Surrogate-model predictions for possibly hypothetical materials:

When Ca2SnO4 [Imma, #74] is calculated with ML-hybrid DFT (HSE06), the electronic dielectric constant is 3.23.

We ran ML-DFT (r2SCAN) on Sr2ZnZrS5 [Cmc21] and found that its electronic dielectric constant is 6.05.

We ran ML-DFT (r2SCAN) on Pb2Te3O8 [Cmcm, #63] and found that its ε∞ (r2SCAN) is 4.60.

We ran ML-DFT (r2SCAN) on Tl2Ga4O9 [P21212, #18] and found that its ε∞ (r2SCAN) is 4.98.